Machine-learned estimates follow: all values approximate what the named method would give, and none is a calculation or measurement. Some random noise has been added.

For the Cu_Zr substitutional defect immediately neighbouring Sc at a site normally held by Zr in monoclinic ZrO2, ML-predicted HSE06 gives the pair binding energy (energy of the isolated neutral defects minus that of the neutral pair) as about -0.22 eV.
The predicted pairing energy (isolated neutral defects minus neutral pair, positive if bound) for the Al interstitial in the first coordination shell of Cr at a site normally held by Hf in HfO2 (P21/c), using ML-predicted HSE06, is about 5.44 eV.
For a single Bi atom replacing Ti paired with a single N atom replacing O at nearest-neighbour distance in anatase TiO2, we find the ML-predicted HSE06 association energy (energy released on pairing, with all species neutral) to be about 2.2 eV.
The binding energy (separated minus paired, all defects neutral) that ML-predicted HSE06 assigns to In2O3 (Ia-3) containing Pt at an interstitial site and Be occupying one In site as nearest neighbours is 4.54 eV.
With ML-predicted HSE06, the defect-pair binding energy for a complex of one B atom in place of a host Ga atom and an interstitial Fe atom at nearest-neighbour separation in zinc-blende GaSb (remark: all defects neutral) is about 1.6 eV.
ML-predicted HSE06 predicts the pair binding energy (energy of the isolated neutral defects minus that of the neutral pair) for wurtzite ZnO with substitutional As on the O site sitting right next to H at a site normally held by O to be about 0.4 eV.
The pair binding strength (energy by which the neutral pair lies below its separate neutral constituents) for one Ti atom in an interstitial position and an interstitial Co atom side by side in In2O3 (Ia-3), according to ML-predicted HSE06, is 1.0 eV.
Using ML-predicted HSE06, we find that the neutral-pair binding energy for a complex of an extra Mn atom on the monolayer and an added F atom on top of the layer at nearest-neighbour separation in monolayer MoS2 is 3.8 eV.
With ML-predicted HSE06, the neutral-state binding energy for the first-neighbour pair formed by the Ni_i defect and one Cl atom in place of a host S atom in ZnS (F-43m) is 0.7 eV.
For the H_P substitutional defect with one F atom in place of a host P atom as its nearest neighbour in InP (F-43m), the binding energy (neutral pair relative to its separate neutral parts, positive if bound) expected from ML-predicted HSE06 is 1.5 eV.
The ML-predicted HSE06 value of the defect-pair binding energy for orthorhombic Si2N2O with substitutional vanadium on the N site sitting right next to an extra Zn atom between lattice sites (remark: all defects neutral) is 0.72 eV.
In the ML-predicted HSE06 description of the nearest-neighbour pair of the O vacancy and H at an interstitial site in wurtzite BeO, the neutral-pair binding energy (positive when the pair is more stable than its separate neutral parts) is 4.3 eV.
ML-predicted HSE06 binding energy (cost of moving the two defects far apart, all species neutral) for interstitial Fe as a nearest neighbour of an interstitial Ta atom in fluorite CeO2: 0.6 eV.
ML-predicted HSE06 puts the neutral complex binding energy for the Ca monovacancy and Ga on the Ca sublattice on neighbouring sites in CaF2 at 6.21 eV.
Going by ML-predicted HSE06, the neutral-state binding energy for InGaZnO4 with a single Fe interstitial sitting right next to the Bi-on-O substitution should be about 1.2 eV.
With the ML-predicted HSE06 functional, the pair binding energy (energy of the isolated neutral defects minus that of the neutral pair) for monolayer MoTe2 with one Ti atom adsorbed on the sheet sitting right next to one N atom adsorbed on the sheet works out to 1.4 eV.
The ML-predicted HSE06 functional places the binding energy (separated minus paired, all defects neutral) for one Ag atom in an interstitial position and substitutional Br on the C site side by side in 4H-SiC at 0.8 eV.
